Pd5OF5 (space group C2/m, no. 12) by ML-r²SCAN → ħω_p 1.36 eV
Ru3GdAs2 (space group P6/mmm, no. 191) by ML-r²SCAN → ħω_p 4.31 eV
Sr2Sc2Ge2Te (space group I4/mmm) by ML-r²SCAN → ħω_p 1.14 eV
AlHf4C2Se (space group P-6m2, no. 187) by ML-r²SCAN → ħω_p 3.47 eV
InSr2Ge (space group P21/m, no. 11) by ML-r²SCAN → ħω_p 2.14 eV
Ag2Ta3Ba (space group P6/mmm, no. 191) by ML-r²SCAN → ħω_p 3.73 eV
Ti5Tb3 (space group Pnma, no. 62) by ML-r²SCAN → ħω_p 1.52 eV
ZrTaRu2 (space group Fm-3m) by ML-r2SCAN+rVV10 → ħω_p 5.02 eV